orthorhombic Sn2 Zn2 Zr1 [No. 63] by ML-DFT (r2SCAN) -> volume-normalized absorption cross section of a small nanosphere in water (400–700 nm) 9.5 μm²/μm³
tetragonal Ga1 Ni2 Ti2 [No. 136] by ML-DFT (r2SCAN) -> volume-normalized absorption cross section of a small nanosphere in water (400–700 nm) 12.1 μm²/μm³
rhombohedral Hf6 Mn3 Mo16 Pd15 V2 [No. 148] by ML-DFT (r2SCAN) -> volume-normalized absorption cross section of a small nanosphere in water (400–700 nm) 10.2 μm²/μm³
orthorhombic Hf4 Mg3 Zn4 [No. 71] by ML-DFT (r2SCAN) -> volume-normalized absorption cross section of a small nanosphere in water (400–700 nm) 14.4 μm²/μm³
monoclinic Au4 Sr3 Zn2 [No. 12] by ML-DFT (r2SCAN) -> volume-normalized absorption cross section of a small nanosphere in water (400–700 nm) 28.1 μm²/μm³
tetragonal Ba1 F1 Se2 Sn1 [No. 129] by ML-r²SCAN+rVV10 -> volume-normalized absorption cross section of a small nanosphere in water (400–700 nm) 11.8 μm²/μm³
NdNbGeC [P3m1] by ML-DFT (r2SCAN) -> volume-normalized absorption cross section of a small nanosphere in water (400–700 nm) 13.2 μm²/μm³
cubic Na2 P1 Pd6 [No. 225] by ML-DFT (r2SCAN) -> volume-normalized absorption cross section of a small nanosphere in water (400–700 nm) 21.5 μm²/μm³
orthorhombic Al5 Hf3 Ta1 Ti6 [No. 16] by ML-DFT (r2SCAN) -> volume-normalized absorption cross section of a small nanosphere in water (400–700 nm) 14.3 μm²/μm³
tetragonal Cu1 Pt5 Si1 [No. 123] by ML-DFT (r2SCAN) -> volume-normalized absorption cross section of a small nanosphere in water (400–700 nm) 16.0 μm²/μm³
orthorhombic Mg7 Si5 [No. 25] by ML-DFT (r2SCAN) -> volume-normalized absorption cross section of a small nanosphere in water (400–700 nm) 8.32 μm²/μm³
GaBiAs12Pd3Au2 [P3m1] by ML-DFT (r2SCAN) -> volume-normalized absorption cross section of a small nanosphere in water (400–700 nm) 10.7 μm²/μm³